Learned estimates of DFT results for possibly hypothetical materials (not first-principles results)

With ML-r2SCAN+rVV10, we obtain for Ti(0001)/TiGa3(112) (remark: this method failed a lab check) a separation work of 4.0 J m-2.
Calculations on a two-layer MgCl2 slab with ML-r2SCAN+rVV10 (remark: this method failed a lab check) yield an interfacial work of separation of 0.17 J m-2.
Calculations on Sr5As2Te2 in Cmcm with ML-r2SCAN+rVV10 yield an incompressibility of 35 GPa.
With ML-r2SCAN and r2SCAN+rVV10, we obtain for cubic trititanium tetranitride in I-43d a static relative permittivity of 75.